Neural-network predictions for real and hypothetical materials:

Q: What does ML-DFT-r2SCAN give for trigonal AlCo₃Mn₂ in P3̄m1?
A: The states at the Fermi level is 0.540 per eV per atom.

Q: What does ML-DFT-r2SCAN give for orthorhombic cesium chlorate (CsClO₃) in Pnma?
A: The distance to the next valence band is 0.000 eV.